Machine-learning estimates, not calculations

Li on Hf's site next to W on Hf's site in monoclinic HfO2 was studied in estimated HSE06, where its charge-conserving binding energy for Li_Hf(-3) + W_Hf(0) → Li_Hf–W_Hf(-3) equals 0.17 eV.
A Li interstitial next to an extra, interstitial Ni atom in diamond-cubic Ge (space group Fd-3m) was studied in ML-HSE06, where its binding energy (positive if they attract) (Li_i(+1) + Ni_i(0) → Li_i–Ni_i(+1)) equals 0.11 eV.
The Be_i-Cl_i complex in monoclinic ZrO2 (space group P21/c) was studied in estimated HSE06, where its binding energy of the complex formed via Be_i(+2) + Cl_i(+1) → Be_i–Cl_i(+3) equals 0 eV.
Within surrogate HSE06, a single Sc atom replacing Si in the first coordination shell of interstitial N in 4H-SiC (space group P63mc) is found to have a neutral complex dissociation energy of 1.69 eV.